Machine-learning estimates, not calculations

1. I4/mmm TiGa3(112) on Cmcm ZrSi2(010): surrogate r²SCAN+rVV10 interfacial work of separation 3.25 J/m²